Rough figures, taken from calculations and perturbed at random

GeO2 [P42/mnm], N migration by the interstitial mechanism, rutile, charge +1; approximate HSE06 hybrid DFT; migration barrier (in all three dimensions) 1.43 eV
gallium phosphide (GaP), diffusion of Ga-site Al via Ga vacancies, q = -3; approximate HSE06 hybrid DFT; migration barrier (in all three dimensions) 1.63 eV
germanium (Ge), O in an interstitial position complexed with a substitutional Ga dopant; approximate HSE06 hybrid DFT; binding energy (positive if they attract) (between neutral defects) 0.51 eV
alpha-quartz SiO2 [P3221], N on O's site next to interstitial F; approximate HSE06 hybrid DFT (remark: N_O–F_i can rearrange into a lower defect; F_i can rearrange into a lower defect); binding energy (positive if they attract) (N_O(0) + F_i(0) → N_O–F_i(0)) 2.68 eV
4H-silicon carbide [No. 186], vanadium at the Si position complexed with S at the C position; approximate HSE06 hybrid DFT; binding energy (positive if they attract) (S_C(+2) + vanadium_Si(-1) → S_C–vanadium_Si(+1)) 1.4 eV
HfZrO4 [Pc], La on Hf's site next to Si on Hf's site, an ordered alloy; approximate HSE06 hybrid DFT (remark: some electrons of La_Hf–Si_Hf(-3) may be the host's own; some electrons of Si_Hf(-2) may be the host's own); binding energy (positive if they attract) (Fermi level at the conduction band's bottom) -0.08 eV
monoclinic zirconia [No. 14], O-site vacancy complexed with C at the O position; approximate HSE06 hybrid DFT; binding energy (positive if they attract) (C_O(-2) + v_O(+2) → C_O–v_O(0)) 1.95 eV
2H-tungsten disulfide, O at the S position complexed with Nb at the W position; approximate HSE06 hybrid DFT; binding energy (positive if they attract) (between neutral defects) -0.23 eV
wurtzite ZnO [P63mc], In on Zn's site next to a vacancy of Zn; approximate HSE06 hybrid DFT; binding energy (positive if they attract) (In_Zn(+1) + v_Zn(0) → In_Zn–v_Zn(+1)) 0.22 eV
A-lanthanum oxide, H in an interstitial position complexed with Si at the La position; approximate HSE06 hybrid DFT; binding energy (positive if they attract) (Si_La(+1) + H_i(+1) → Si_La–H_i(+2)) 0.51 eV
gallium nitride (GaN), Mg at the Ga position complexed with Cd at the Ga position; approximate HSE06 hybrid DFT; transition level above valence band (0/-1) 0.18 eV
rutile tin dioxide [No. 136], Zn at the Sn position complexed with F at the O position; approximate HSE06 hybrid DFT; transition level above valence band (0/-1) 1.46 eV
rutile TiO2 [P42/mnm], Al on Ti's site next to a vacancy of O; approximate HSE06 hybrid DFT (remark: sensitive to the host's soft mode); binding energy (positive if they attract) (Al_Ti(0) + v_O(+2) → Al_Ti–v_O(+2)) -0.01 eV
cubic scandium oxide [No. 206], H in an interstitial position complexed with Mg at the Sc position; approximate HSE06 hybrid DFT; transition level above valence band (+1/0) 0.86 eV
rhombohedral lanthanum aluminate [No. 167], O-site vacancy complexed with Ca at the La position; approximate HSE06 hybrid DFT; binding energy (positive if they attract) (Ca_La(-1) + v_O(+2) → Ca_La–v_O(+1)) 0.53 eV
orthorhombic yttrium fluoride, diffusion of interstitial P, q = +5; approximate HSE06 hybrid DFT (remark: 1 of the search's elastic bands or relaxations gave no result, which could hide a lower path); migration barrier (along [0 1 0]) 2.61 eV
boron nitride (BN) [No. 216], N-site vacancy complexed with O at the N position; approximate HSE06 hybrid DFT (remark: O_N–v_N(-2) can rearrange into a lower defect; O_N–v_N(-2) has rearranged away from the named sites; O_N–v_N can rearrange into a lower defect; at or just beyond a band edge in HSE06); transition level above valence band (0/-2) 6.3 eV
aluminum arsenide (AlAs), diffusion of interstitial He, q = 0; approximate r2SCAN meta-GGA; migration barrier (in all three dimensions) 1.04 eV
m-hafnium oxide, H in an interstitial position complexed with C at the O position; approximate HSE06 hybrid DFT (remark: C_O–H_i(+5) may not be converged); binding energy (positive if they attract) (C_O(+4) + H_i(+1) → C_O–H_i(+5)) -0.34 eV
α-alumina, Al-site vacancy complexed with Ga at the Al position; approximate HSE06 hybrid DFT (remark: Ga_Al–v_Al can rearrange into a lower defect); transition level above valence band (0/-1) 1.76 eV
IGZO (InGaZnO4) [No. 10], O-site vacancy complexed with N at the O position, atomically ordered alloy; approximate HSE06 hybrid DFT; binding energy (positive if they attract) (between neutral defects) 0.92 eV
β-gallium oxide, Ti at the Ga position complexed with C at the O position; approximate HSE06 hybrid DFT (remark: C_O–Ti_Ga(+6) has rearranged away from the named sites; C_O–Ti_Ga(+6) may not be converged; the host may rearrange around C_O–Ti_Ga(+5); C_O–Ti_Ga(+5) may not be converged; the host may rearrange around C_O–Ti_Ga(+6)); transition level above valence band (+6/+5) 0.46 eV
Ta [Im-3m], Zn migration by the vacancy mechanism, bcc, on Ta's site, paired with a vacancy of Ta; approximate r2SCAN meta-GGA; migration barrier (in all three dimensions) 0.92 eV
gold (Au), diffusion of Au-site Ga via Au vacancies; approximate r2SCAN meta-GGA; migration barrier (in all three dimensions) 0.06 eV
aluminum nitride (AlN), O at the N position complexed with B at the Al position; approximate HSE06 hybrid DFT; transition level above valence band (0/-1) 4.99 eV
zinc-blende SiGe, H in an interstitial position complexed with Sn at the Ge position, atomically ordered alloy; approximate HSE06 hybrid DFT (remark: Sn_Ge(0) can rearrange into a lower defect); binding energy (positive if they attract) (Fermi level at mid-gap) 0.22 eV
magnesium oxide (MgO), diffusion of interstitial In, q = +3; approximate r2SCAN meta-GGA (remark: In r2SCAN a form with the displaced host atom further from the guest, or the host further rearranged, lies up to 0.9 eV below the lowest compact form); migration barrier (in all three dimensions) 1.82 eV
beta-silicon nitride [No. 176], N-site vacancy complexed with Hf at the Si position; approximate HSE06 hybrid DFT; transition level above valence band (-1/-2) 4.98 eV
zircon-type hafnium silicate, Si-on-Hf antisite defect complexed with N at the O position; approximate HSE06 hybrid DFT; binding energy (positive if they attract) (N_O(0) + Si_Hf(0) → N_O–Si_Hf(0)) 0.85 eV
YOF [R-3m], Ag migration by the interstitial mechanism, rhombohedral, charge +1; approximate r2SCAN meta-GGA; migration barrier (in all three dimensions) 3.04 eV
2H-molybdenum disulfide, H in an interstitial position complexed with a S-site vacancy; approximate HSE06 hybrid DFT; transition level below conduction band (0/-1) 1.13 eV
zinc-blende boron arsenide, diffusion of interstitial Ar, q = 0; approximate r2SCAN meta-GGA; migration barrier (in all three dimensions) 1.65 eV